Estimated by a model fitted to DFT

compound	case	functional	remark	result
polar orthorhombic HfO2	nearest-neighbor pair of P at an O site and Lu in place of one Hf atom	ML-estimated HSE06	shallow levels aren't counted	0/-2 level relative to the VBM 2.89 eV
zinc-blende CdTe	interstitial B atoms carrying total charge 0	ML-estimated r2SCAN	-	energy barrier for diffusion (excluding formation) 0.73 eV
β-Ga2O3	substitutional Ca on the Ga sublattice next to a Si_Ga substitution	ML-predicted HSE06	shallow levels aren't counted	energy of the +1/0 transition below the conduction band bottom 3.65 eV
monoclinic ZrO2	mobile interstitial Au [+1]	estimated HSE06	-	energy barrier for diffusion (excluding formation) 2.29 eV
3C-SiC	complex of O on the C sublattice and the Ge-on-Si substitution at nearest-neighbour separation	ML-predicted HSE06	shallow levels aren't counted	+2/+1 thermodynamic level below the CBM 0.5 eV
2H-AlN	Nb_Al-Si_Al pair	ML-HSE06	shallow levels aren't counted	energy of the 0/-1 transition above the valence band top 4.97 eV
corundum (Al2O3)	Sc_Al substitution paired with substitutional Zn on the Al sublattice	ML-estimated HSE06	-	binding energy (positive if they attract) (Sc_Al(0) + Zn_Al(-1) → Sc_Al–Zn_Al(-1)) 0.11 eV
zinc-blende AlAs	F occupying one As site directly beside K at an interstitial site	surrogate HSE06	-	binding energy (positive if they attract) (between neutral defects) 1.3 eV